Surrogate-model predictions

- polar orthorhombic HfO2, Hf on O's site next to Re on Hf's site: ML-predicted HSE06 (remark: shallow levels aren't counted) transition level for -2/-3 relative to the VBM 5.1 eV
- zinc-blende CdTe (F-43m), Br on Te's site next to interstitial Fe: ML-predicted HSE06 (remark: shallow levels aren't counted) ε(+2/+1) referenced to the valence band edge 0.59 eV